crystal, case, functional, remark, transition level above valence band (0/-1) [eV]
cobalt triphosphide skutterudite, Si on the P site, ML-HSE06, further charges may be stable, 0.0